Predictions of a model fitted to DFT for real and hypothetical materials.

- PbMg<sub>11</sub>Zn<sub>24</sub>O<sub>36</sub> (space group Fmm2): ML-r2SCAN meta-GGA α<sub>V</sub>/3 at 300 K 5.2 ppm/K
- YIr (space group P6<sub>3</sub>/mmc): ML-r2SCAN meta-GGA ΔE<sub>f</sub> -0.84 eV per atom
- indium phosphide–In<sub>x</sub>Ga<sub>1−x</sub>As (x = 0.4375) heterointerface on a (001) AlSb substrate: ML-HSE06 + SOC (remark: this method failed a lab check) valence-band offset (InP minus In<sub>0.4375</sub>Ga<sub>0.5625</sub>As) -0.42 eV
- hexagonal Hf<sub>3</sub>Al<sub>3</sub>C<sub>5</sub>(0001)/cubic calcium oxide (100) interface: ML-r²SCAN+rVV10 (remark: this method failed a lab check) W<sub>sep</sub> 1.13 J/m^2